Surrogate-model predictions

We ran surrogate r2SCAN+rVV10 on the tetragonal CuAu(101)/trigonal SrMg2As2(0001) interface (remark: this method failed a lab check: work of separation) and found that its separation work is 1.35 J/m^2.
When the bcc Cr(100)/cubic ScSb(100) interface is calculated with surrogate r2SCAN+rVV10, the separation work is 2.41 J/m^2.
We ran surrogate r2SCAN+rVV10 on the orthorhombic HfSi(110)/tetragonal TaAs(103) interface and found that its separation work is 2.35 J/m^2.
We ran surrogate r2SCAN+rVV10 on the body-centered tetragonal In(001)/L12 Ni3Si(100) interface and found that its separation work is 3.39 J/m^2.